Estimated by a model fitted to DFT

rocksaline MgMoN2(0001) on top of orthorhombic LaInO3(110) by ML-estimated r²SCAN+rVV10 => W_sep 2.9 J/m2
Al(001)/MoN(10−11) interface by ML-estimated r²SCAN+rVV10 (remark: this method has passed no lab check, and failed one on pairs that react) => W_sep 3.1 J/m2
hcp Lu(10-11) on top of cubic RuAl(111) by ML-estimated r²SCAN+rVV10 => W_sep 4.7 J/m2
hexagonal Zr3Al3C5(0001) on top of MAX-phase Ti2AlN(10-10) by ML-estimated r²SCAN+rVV10 => W_sep 1.8 J/m2
In(101)/C-terminated Ti3AlC(001) interface by ML-estimated r²SCAN+rVV10 (remark: this method has passed no lab check, and failed one on pairs that react) => W_sep 2.1 J/m2
Pm-3m ScAl3(110) on Pm-3m TiTc(100) by ML-estimated r²SCAN+rVV10 => W_sep 4.2 J/m2
Ag(111)/V-terminated V3Si(001) interface by ML-estimated r²SCAN+rVV10 (remark: this method has passed no lab check, and failed one on pairs that react) => W_sep 2.3 J/m2
R-3m Bi2Te3(0001) on C2/c YNbO4(010) by ML-estimated r²SCAN+rVV10 => W_sep 0.3 J/m2
F-43m CuBr(110) on Fd-3m La2Hf2O7(110) by ML-estimated r²SCAN+rVV10 => W_sep 0.5 J/m2
Mn5Si3-type Y5Si3(10-10) on top of NaTl-type LiGa(110) by ML-estimated r²SCAN+rVV10 => W_sep 1.9 J/m2
C15 ScNi2(100) on top of cubic HfC(100) by ML-estimated r²SCAN+rVV10 => W_sep 3.6 J/m2
Pt3Sn(111)/SrVO3(110) interface by ML-estimated r²SCAN+rVV10 (remark: this method has passed no lab check, and failed one on pairs that react) => W_sep 0.9 J/m2